Predictions of a model fitted to DFT for known or invented materials (not simulated directly)

We ran ML-r²SCAN+rVV10 on Rb2O [P63/mmc] and found that its in-plane (ab) electron effective mass is 0.36 m_0.
We ran ML-r²SCAN+rVV10 on Re3PoF7 [I-4m2] and found that its in-plane (ab) electron effective mass is 4.2 m_0.